Approximate values: calculated results with some random noise added.

Turning to the N-on-As or N-on-P substitutional defect at the interface of In$_{0.5}$Ga$_{0.5}$As on (001) InP (1.43×10¹⁴ atoms/cm²), the approximate r2SCAN E(solute at interface) − E(solute in bulk In$_{0.5}$Ga$_{0.5}$As) amounts to about -0.1 eV.
The short answer is that the approximate r2SCAN [0 1 0] migration barrier for interstitial platinum ($\mathrm{Pt_{i}}$) diffusion in θ-Al$_2$O$_3$ (C2/m, net charge 0) is 0.62 eV.
Based on approximate r2SCAN, the 3D migration barrier for Be migration by the vacancy mechanism in ZnS (F-43m, zinc-blende, on Zn's site, paired with a vacancy of Zn, charge -2) is estimated at 1.12 eV.
Entry for CaO (100)/ZnGeN$_2$ (010): approximate r2SCAN+rVV10 with HSE06 band edges conduction band discontinuity ΔE$_c$ (positive if higher in CaO) = 1.86 eV.
The (2+/0) CTL below the CBM that approximate PBE0 assigns to the hydrogen-fluorine pair ($\mathrm{H_{i}}$–$\mathrm{F_{O}}$) in argutite (GeO$_2$) (remark: at or just beyond a band edge in HSE06) is 1.20 eV.
The association energy (energy released on pairing) for ($\mathrm{Te_{Si}}$-$\mathrm{Zn_{Si}}$)$^{×}$ formed from $\mathrm{Te_{Si}}^{••}$ + $\mathrm{Zn_{Si}}$′′ for the zinc-tellurium pair ($\mathrm{Zn_{Si}}$–$\mathrm{Te_{Si}}$) in diamond cubic Si, according to approximate r2SCAN, is 2.04 eV.
The approximate HSE06 data give the 3D migration barrier for interstitial sulfur ($\mathrm{S_{i}}$) diffusion in diamond-cubic Ge (Fd$\bar{3}$m, net charge 0) as 1.80 eV.
Approximate HSE06 + spin-orbit coupling valence band discontinuity ΔE$_v$ (positive if higher in Hg$_{0.625}$Cd$_{0.375}$Te) for Hg0.625Cd0.375Te/CdTe on CdTe(110): 0.26 eV.
Within approximate HSE06, the association energy (energy released on pairing) for ($\mathrm{Zn_{Si}}$-$\mathrm{Na_{i}}$)′ formed from $\mathrm{Zn_{Si}}$′′ + $\mathrm{Na_{i}}^{•}$ for Zn on Si's site next to interstitial Na in diamond cubic Si (Fd-3m) comes to about 1.7 eV.
With the approximate HSE06 + spin-orbit coupling functional, the valence band discontinuity ΔE$_v$ (positive if higher in Hg$_{0.375}$Mg$_{0.625}$Te) for a Hg$_x$Mg$_{1-x}$Te (x = 0.375)/CdTe heterostructure on CdTe(001) works out to about -0.05 eV.
If you need the association energy (energy released on pairing) for neutral pair from neutral constituents for the gallium-fluorine pair ($\mathrm{Ga_{Mg}}$–$\mathrm{F_{O}}$) in B1 MgO, approximate HSE06 gives about 2.27 eV.
Approximate r2SCAN+rVV10 with HSE06 band edges predicts the electron barrier height for a Th (100)/Zr$_3$GeO$_8$ (001) Schottky contact (remark: this method failed a lab check: a barrier's change between two metals on one substrate) to be about 1.78 eV.
Within approximate r2SCAN with HSE06 band edges, the hole barrier height for the Ti$_5$Si$_3$/Ga$_2$AsSb (001) interface (remark: this method failed a lab check: a barrier's change between two contacts on one III–V crystal; this method failed a lab check: a barrier's change between two nitrides or other such compounds on Si or Ge) comes to -0.2 eV.
The association energy (energy released on pairing) for ($\mathrm{Ge_{La}}$-$\mathrm{Y_{La}}$)′′′ formed from $\mathrm{Ge_{La}}$′′′ + $\mathrm{Y_{La}}^{×}$ obtained with approximate PBE0 for the yttrium-germanium pair ($\mathrm{Y_{La}}$–$\mathrm{Ge_{La}}$) in hexagonal La$_2$O$_3$ (P$\bar{3}$m1) (remark: the host may rearrange around Ge_La–Y_La(-3)) is 0.44 eV.
With approximate HSE06, the association energy (energy released on pairing) for neutral pair from neutral constituents for the carbon-aluminum pair ($\mathrm{C_{Si}}$–$\mathrm{Al_{Si}}$) in alpha-quartz SiO$_2$ (P3$_2$21) is 0.81 eV.
At the approximate HSE06 level, the energy at the Al site in bulk In$_{0.5}$Al$_{0.5}$As relative to the main interface site for Zn substituting for Al, Ga or In at the In$_{0.5}$Al$_{0.5}$As/In$_{0.5}$Ga$_{0.5}$As(001) interface (1.44×10¹⁴ atoms/cm²) is about 0.21 eV.
Based on approximate HSE06, the association energy (energy released on pairing) for Fermi energy at the valence band edge for the zinc-magnesium pair ($\mathrm{Zn_{Al}}$–$\mathrm{Mg_{Al}}$) in wurtzite AlN (P6$_3$mc) is estimated at about 0.15 eV.
